Task: estimate the ML-r2SCAN result for As2Ca4Te (#122).
Answer: largest shear piezoelectric strain coefficient 13.8 pC/N

Q: What does ML-r2SCAN give for Cu2S2SeSi (#36)?
A: The largest shear piezoelectric strain coefficient is 3.07 pC/N.

Q: What does ML-r2SCAN give for Cd15PdTe15 (#31)?
A: The largest shear piezoelectric strain coefficient is 6.1 pC/N.

Q: What does ML-r2SCAN give for As4MgSn2Zn (#82)?
A: The largest shear piezoelectric strain coefficient is 1.54 pC/N.